Surrogate-model predictions

When interstitial nickel diffusion in Ge [Fd-3m] (diamond-cubic, charge state +1) is calculated with surrogate r²SCAN, the migration barrier is 0.13 eV.
When Be on Ti's site next to Y on Ti's site in rutile TiO2 [P42/mnm] is calculated with ML-HSE, the binding energy (energy cost of separating the pair) for Be_{Ti} (q = -2) + Y_{Ti} (q = -1) ⇌ (Be_{Ti}–Y_{Ti}) (q = -3) is 0.11 eV.
When interstitial nitrogen diffusion in InP [F-43m] (zinc-blende, charge state -1) is calculated with ML-estimated r²SCAN, the migration barrier is 1.52 eV.
When Cr migration by the vacancy mechanism in SiC [P63mc] (4H, on Si's site, paired with a vacancy of Si, charge +3) is calculated with estimated HSE, the migration barrier is 5.35 eV.
When Fe on Al's site next to Mn on Al's site in wurtzite AlN [P63mc] is calculated with ML-estimated HSE (remark: shallow levels aren't counted), the ε(+1/0) − E_v is 1.31 eV.
When hafnium-site yttrium complexed with hafnium-site boron in monoclinic HfO2 [P21/c] is calculated with surrogate HSE, the binding energy (energy cost of separating the pair) for Fermi energy at the conduction band edge is -0.29 eV.
When the oxygen interstitial complexed with tungsten-site iron in 2H-Se2W is calculated with ML-estimated HSE, the binding energy (energy cost of separating the pair) for Fermi energy at the conduction band edge is -0.34 eV.
When a boron monovacancy complexed with arsenic-site nitrogen in c-AsB is calculated with estimated HSE, the binding energy (energy cost of separating the pair) for N_{As} (q = 0) + V_{B} (q = -3) ⇌ (N_{As}–V_{B}) (q = -3) is 1.1 eV.
When nitrogen-site fluorine complexed with gallium-site carbon in wurtzite GaN [P63mc] is calculated with ML-estimated HSE, the binding energy (energy cost of separating the pair) for neutral pair from neutral constituents is 2.12 eV.
When an oxygen monovacancy complexed with strontium-site silicon in antiferrodistortive O3SrTi is calculated with estimated HSE, the binding energy (energy cost of separating the pair) for neutral pair from neutral constituents is 0.31 eV.
When Lu on B's site next to interstitial H in h-BN [P63/mmc] is calculated with ML-estimated HSE (remark: shallow levels aren't counted), the ε(+1/-1) − E_v is 3.47 eV.
We ran ML-predicted HSE on a hafnium monovacancy complexed with zirconium-site boron in ordered Hf0.5Zr0.5O2 [Pc] (an ordered alloy) and found that its binding energy (energy cost of separating the pair) for B_{Zr} (q = -1) + V_{Hf} (q = -4) ⇌ (B_{Zr}–V_{Hf}) (q = -5) is 0.29 eV.